Neural-network predictions (not simulated directly).

With ML-r2SCAN+rVV10, we obtain for Bi (0001)/NiSi (011) (remark: this method failed a lab check) a work of interfacial separation per unit area of 0.98 J/m^2.
Calculations on Sc(0001) on C-ended Ti3AlC(111) (antiperovskite structure) with ML-r2SCAN+rVV10 (remark: this method failed a lab check) yield a work of interfacial separation per unit area of 4.20 J/m^2.
With ML-DFT-r2SCAN, we obtain for MnPtPaO6 [C2/c] a hole effective mass of 2.24 mₑ.
With ML-DFT-r2SCAN, we obtain for Rb3K2IO6 [C2/m] a hole effective mass of 10.5 mₑ.
Calculations on amorphous Be0.9Ge0.1O1.1 on InP with ML-r2SCAN with hybrid band edges (remark: a learned potential made the glass; this method failed a lab check) yield a ΔEc (Be0.9Ge0.1O1.1 relative to InP) of 3.27 eV.
With ML-DFT-PBEsol, we obtain for the scandium tantalum iridium antimonide ScTaIr2Sb2 [No. 122] a rigidity modulus of 75 GPa.
Calculations on Ag (001)/NaTaO3 (001) with ML-r2SCAN+rVV10 with HSE06 band edges yield an Ec − EF at the interface of 0.21 eV.
With ML-DFT-r2SCAN, we obtain for Cs10Ge5Te2SeS13 [No. 6] a formation energy of -1.04 eV atom⁻¹.